Estimated by a model fitted to DFT

estimated HSE06 predicts that the Fe-on-Hf substitution adjacent to C on the O sublattice in monoclinic HfO2 (P21/c) (remark: shallow levels aren't counted) has a transition level above valence band (+4/+2) of 2.23 eV.
surrogate HSE06 gives a nearest-neighbor pair of a N_i interstitial and an extra, interstitial hydrogen atom in corundum (Al2O3) (remark: shallow levels aren't counted) a +4/+3 thermodynamic level (from VBM) of 0.02 eV.